| Crystal | Symmetry | Case | Method | Remark | Result |
|---|---|---|---|---|---|
| NiSbNbO6 | P-31c, #163 | - | ML-HSE06 | - | estimated band gap 3.95 eV |
| Ba24Ca11TiO36 | Pm, #6 | - | ML-r²SCAN | - | bulk modulus 75 GPa |
| Y6RuS12 | R-3 | - | ML-HSE06 | - | estimated band gap 0.10 eV |
| amorphous La92Ni8 oxide | - | - | ML-r2SCAN+rVV10 | a learned potential made the glass | density 6.21 g/cm³ |
| F-43m BP(110) on Pnma SrV2O6(001), fit 3 | - | - | ML-r2SCAN+rVV10 with HSE06 band edges | - | valence offset (film less substrate) 3.01 eV |
| Lu9Ga3Bi4O24 | P2/c, #13 | - | ML-r²SCAN | - | shear modulus 52 GPa |
| orthorhombic perovskite-type SrHfO3(001) covered by Sr(111) | - | - | ML-r2SCAN+rVV10 | this method failed a lab check | work of separation 1.02 J/m² |
| CaTl2PbTe4 | P1 | at 300 K | ML-r2SCAN+rVV10 | - | isotopically pure lattice thermal conductivity 0.48 W/(m K) |